# Surrogate-model predictions for materials that may not exist (not simulated directly)

Sr2Li2Mg6Ga4CoCu4 in P-4m2, no. 115 was studied in ML-DFT (r2SCAN), where its plasmonic quality −ε1/ε2 at 633 nm equals 0.8.
N on Se's site in Ge2SeS in P21/m (in the growth that favours it most) was studied in ML-r2SCAN+rVV10 with HSE06 band edges (remark: further charges may be stable), where its formation energy with Fermi level at valence band top (charge +1) equals 2.6 eV.
orthorhombic Ir2Si(100)/orthorhombic ScGe2(010) was studied in ML-r2SCAN+rVV10, where its contact potential equals 0.0 eV.
Within ML-DFT (r2SCAN), CrFeIr4Si2 in P4/mmm, no. 123 is found to have a magnetisation of 0.46 T.
calcium arsenide in P-3m1, no. 164 was studied in ML-DFT (r2SCAN), where its hole mass (along c) equals 0.13 m_e.
K3TeF in Pm-3m was studied in ML-r2SCAN + SOC, where its conduction spin splitting coefficient α equals 0.000 eV Å.
ErRh3Ge2 in P6/mmm, no. 191 was studied in ML-DFT (r2SCAN), where its reflectance (450 nm) equals 49 %.
Within ML-r2SCAN+rVV10 shifted to the HSE06 gap, PtSn3Se8 in R-3m, no. 166 is found to have a predicted onset above band gap of 0.75 eV.
Within ML-DFT (r2SCAN), La3Th2PSe5 in P63mc, no. 186 is found to have a lowest plasma frequency of 2.0 eV.
Li2SrCdCl6 in R3, no. 146 was studied in ML-r2SCAN+U, where its volume equals 24 Å³/atom.
Within ML-DFT (r2SCAN), Ag4Ni2Ga5 in C2/m, no. 12 is found to have an absorption of a small sphere in water (700 to 1350 nm) of 3.8 μm²/μm³.
Sr3AsN(010) in Pmc21, no. 26 was studied in ML-DFT (r2SCAN), where its predicted gap at face equals 0.7 eV.